an ML model of a dielectric-dependent hybrid+SOC gives a β-Al1.25Ga0.75O3/β-Al0.75Ga1.25O3 heterostructure, pseudomorphic on β-Al0.5Ga1.5O3(−201) (remark: this method failed a lab check) a VBO (β-Al1.25Ga0.75O3 − β-Al0.75Ga1.25O3) of -0.16 eV.

an ML model of a dielectric-dependent hybrid+SOC gives a LaAl0.75Sc0.25O3/CaTiO3 heterostructure, pseudomorphic on SrZr0.25Sn0.75O3(001) (remark: this method failed a lab check) a VBO (LaAl0.75Sc0.25O3 − CaTiO3) of -0.14 eV.

an ML model of a dielectric-dependent hybrid+SOC predicts that a β-Al1.5In0.25Ga0.25O3/β-Al0.75Ga1.25O3 heterostructure, pseudomorphic on β-Al0.75In0.25GaO3(001) (remark: this method failed a lab check) has a VBO (β-Al1.5In0.25Ga0.25O3 − β-Al0.75Ga1.25O3) of -0.24 eV.

an ML model of a dielectric-dependent hybrid+SOC predicts that a β-Al0.5In0.25Ga1.25O3/β-Al1.25In0.25Ga0.5O3 heterostructure, pseudomorphic on β-Al0.75In0.25GaO3(−201) (remark: this method failed a lab check) has a VBO (β-Al0.5In0.25Ga1.25O3 − β-Al1.25In0.25Ga0.5O3) of 0.29 eV.